A fitted model's guesses for known or invented materials (not simulated directly).

ML-r2SCAN+rVV10 with HSE06 band edges predicts that a Fm-3m ZrB₁₂ (100) contact to Fm-3m CaO (100) (remark: this method failed a lab check) has a Schottky barrier Φ_n of 1.43 eV.
ML-r2SCAN+rVV10 predicts that a stack of two NbMo₂S₂ monolayers (remark: this method failed a lab check) has an ideal work of separation of 0.428 J m⁻².
ML-DFT (r2SCAN) gives amorphous Bi83Ba17 oxide (remark: a learned potential made the glass) a total dielectric constant (electronic + ionic) of 20.5.
ML-r2SCAN+rVV10 predicts that a-GeAsTeSe (atomic ratio Ge:As:Te:Se = 9:5:29:57) (remark: a learned potential made the glass) has an elastic modulus (E) of 15.5 GPa.
ML-r2SCAN+rVV10 gives Fm-3m SrSe(100) on Fm-3m SrO(100) (remark: this method failed a lab check) a work of separation W_sep of 0.47 J m⁻².
ML-DFT (r2SCAN) gives RbGaH2 (Cmcm) (remark: without LO-TO splitting) a highest Γ-point phonon frequency of 1659 cm^-1.
ML-DFT (r2SCAN) gives a-La₂₀Si₁₁.₇Sr₇.₄O₆₀.₉ (remark: a learned potential made the glass) an estimated bandgap energy with band tails included of 4.18 eV.
ML-r2SCAN+rVV10 predicts that the (0001) surface of rhombohedral SCu₂Ga (R-3m, No. 166) has a work function Φ of 5.23 eV.
ML-r2SCAN with HSE06's shift gives a-GeTeSe (atomic ratio Ge:Te:Se = 4:26:70) (remark: a learned potential made the glass; this method failed a lab check) an estimated Tauc gap of 0.98 eV.
ML-r2SCAN+rVV10 gives trigonal Bi₄CdS₇ (P-3m1, No. 164) an estimated bandgap of 1.10 eV.
ML-DFT (r2SCAN) gives the Ho–Sb antisite pair in monoclinic HoSbO₄ (C2/c, No. 15) (charge: 0) an energy cost of swapping two nearby atoms of 2.63 eV.
ML-r2SCAN on a learned potential's paths predicts that Fe diffusion via vacancies in orthorhombic FeGaSiO₅ (Pnma, No. 62) (ion charge: -1, path: the easiest) has a diffusion energy barrier of 1.58 eV.
ML-HSE06 + SOC gives the interface of GaAsSb (25% Sb) with Al₀.₈₇₅Ga₀.₁₂₅As₀.₆₈₇₅Sb₀.₃₁₂₅ (substrate: GaAs(001)) (remark: this method failed a lab check) an E_c(Al₀.₈₇₅Ga₀.₁₂₅As₀.₆₈₇₅Sb₀.₃₁₂₅) - E_c(GaAs₀.₇₅Sb₀.₂₅) of 0.05 eV.
ML-DFT (r2SCAN) predicts that monoclinic AgNiTe₃ (C2/m, No. 12) has a ΔH_f of -0.07 eV atom⁻¹.
ML-r2SCAN+rVV10 gives rhombohedral YInTe₂ (R3m, No. 160) a ΔH_f of -1.12 eV atom⁻¹.
ML-DFT (r2SCAN) predicts that triclinic Ba₂B₁₀O₁₇ (P-1, No. 2) has a hole eff. mass of 10.6 m₀.
ML-r2SCAN+rVV10 gives Y2Ag2ZrSe5 (C2/m) (remark: without LO-TO splitting) a highest Γ-point phonon frequency of 219 cm^-1.
ML-hybrid DFT (HSE06) predicts that a-Si₂₂.₄Al₈.₁Sr₆.₃O₆₃.₂ (remark: a learned potential made the glass) has an estimated bandgap energy with band tails included of 5.57 eV.
ML-hybrid DFT (HSE06) predicts that monoclinic CoMgInTe₃ (Cm, No. 8) has an estimated bandgap of 1.31 eV.
ML-r2SCAN+rVV10 predicts that a-B₂₁.₃Si₇.₅Al₅.₆P₃O₆₂.₇ (remark: a learned potential made the glass) has an elastic modulus (E) of 41.3 GPa.
ML-r2SCAN with HSE06 band edges gives Bi on Ge's site in YBi3Ge3Se9S3 (R3c) (in the growth that favours it most) (remark: further charges may be stable) a formation energy with the Fermi level at midgap of 0.91 eV.
ML-r2SCAN with HSE06's shift gives a-La₁₅.₄Hf₁₅.₁Si₅.₄O₆₄.₁ (remark: a learned potential made the glass; this method failed a lab check) an estimated Tauc gap of 5.63 eV.
ML-r2SCAN+rVV10, averaged at 300 K predicts that monoclinic Tl₂Ag₃H₆Au₃O₆ (P2₁/c, No. 14) has a ⟨m_h*⟩ of 1.53 m₀.
ML-r2SCAN+U+rVV10 gives KPb2CeBr8 (P2/m) an electron effective mass of 30 m₀.